Compound & Symmetry & Method & Magnon bandwidth [meV] \\
\hline
Ti5Mn4Ga & P4/mmm & ML-r²SCAN & 424 \\